Estimates, from a fitted model

Columns: ML-estimated band gap [eV]; ML-estimated compression modulus [gigapascals]; ML-estimated formation enthalpy per atom [eV/atom]; ML-estimated Debye temperature θ_D [K]
ZrSe0.06S1.94 1.8 38.1 -1.76 275
NaTaO2 2.3 172 -2.48 497
Ba5Ga2Te0.64Se7.36 2.2 36.6 -1.81 193
RbSi18C14O40 6.0 28.7 -2.17 409
Se0.82Te0.18 1.5 16.9 -0.01 157
aluminium monoselenide 2.3 30.1 -0.98 243
TlSbO0.6Se1.4 1.2 23.4 -0.56 140
Cs3Bi0.67Sb1.33Br9 2.4 13.7 -1.31 127
Tl0.9Rb0.1Ag3TiSe4 1.5 30.5 -0.53 143
KNdSiSe4 2.7 24.3 -1.44 188
Ca3.45Tm0.55Bi3 0.32 41.3 -0.99 187
LiCuAs2O7 3.0 53 -1.48 400
SnZr0.2Ti0.8S3 [No. 62] 0.9 32.7 -1.12 256
CsNb3(TeO6)2 3.5 66 -2.25 316
CuGa0.52In0.48S2 1.9 78 -0.68 309
NaSrYSe3 3.1 42.0 -2.04 247